Ba5SrBeS7 (space group P-1) by ML-r2SCAN+rVV10 -> G 24.9 GPa
orthorhombic LaTiGeSbSe (space group Pnma) by ML-r2SCAN -> G 47.7 GPa
rhombohedral Sr7ScTlSb14O31 (space group R-3) by ML-r2SCAN+U -> G 20.7 GPa
trigonal V10In2IrRu5W6 (space group P-3m1) by ML-PBEsol -> G 110 GPa